Machine-learning estimates, not calculations

wurtzite ZnO, Al_Zn-Li_i complex
functional: ML-estimated HSE06
energy lowering upon pairing, Al_Zn(+1) + Li_i(+1) → Al_Zn–Li_i(+2): -0.59 eV

zinc-blende GaAs, Cd substituting for Ga as a nearest neighbour of the Ni_Ga substitutional defect
functional: ML-predicted HSE06
fixed-charge binding energy (q = -2): -0.24 eV

θ-Al2O3, C_O-Ga_Al pair
functional: ML-HSE06
Fermi-level-dependent binding energy at the conduction band's bottom: 0.53 eV

h-BN (space group P63/mmc), N atom occupying a B site beside a Fe atom occupying a B site
functional: ML-predicted HSE06
binding energy (positive if they attract) (Fermi level at the valence band's top): 0.32 eV

HfO2 (space group Pca21), W_Hf substitutional defect immediately neighbouring the V_Hf defect
functional: surrogate HSE06
energy lowering upon pairing, W_Hf(+2) + v_Hf(-2) → W_Hf–v_Hf(0): 1.17 eV

wurtzite GaN, first-neighbour pair formed by the Li_i defect and substitutional Hf on the Ga site
functional: surrogate HSE06
binding energy (positive if they attract) (Fermi level at the conduction band's bottom): -0.39 eV

diamond cubic Si (space group Fd-3m), Se on Si's site next to interstitial Co
functional: surrogate HSE06
fixed-charge binding energy (q = +2): -0.22 eV

α-quartz SiO2, nearest-neighbor pair of a Sc atom occupying a Si site and a Ga_Si substitution
functional: ML-HSE06
charge-neutral pair binding energy: 0.8 eV

β-Ga2O3, single Li interstitial and the F_O substitutional defect on neighbouring sites
functional: ML-estimated HSE06
pair binding energy for a Fermi level at the host's own trapped hole's level: -0.39 eV

zinc-blende InP, Al at a site normally held by In paired with the C-on-P substitution at nearest-neighbour distance
functional: surrogate HSE06
binding energy (positive if they attract) (Al_In(0) + C_P(-1) → Al_In–C_P(-1)): -0.08 eV

wurtzite BeO (space group P63mc), interstitial H directly beside the N_O substitutional defect
functional: ML-HSE06
energy lowering upon pairing, N_O(-1) + H_i(-1) → N_O–H_i(-2): -0.65 eV

MgO (space group Fm-3m), Ti on Mg's site next to interstitial Cl
functional: ML-estimated HSE06
complex binding energy, Ti_Mg(0) + Cl_i(-1) → Ti_Mg–Cl_i(-1): 0.67 eV

HfZrO4 (space group Pc), Fe_Hf-Ta_Zr pair, an ordered alloy
functional: ML-estimated HSE06
charge-conserving binding energy for Fe_Hf(-2) + Ta_Zr(+1) → Fe_Hf–Ta_Zr(-1): 0.51 eV

3C-SiC, complex of boron substituting for silicon and selenium on the silicon site
functional: ML-HSE06
binding energy for all-neutral constituents: 2.49 eV

m-ZrO$_{2}$, complex of a magnesium substitutional on zirconium and vanadium in an interstitial position
functional: ML-predicted hybrid DFT (HSE06)
binding energy of the complex (Mg$_{Zr}$ (q = -2) + vanadium$_{i}$ (q = +2) -> (Mg$_{Zr}$-vanadium$_{i}$) (q = 0), isolated defects minus complex): 1.63 eV

2H-AlN, As_N-Ga_Al pair
functional: ML-estimated HSE06
pair binding energy (As_N(+2) + Ga_Al(0) → As_N–Ga_Al(+2)): 0.29 eV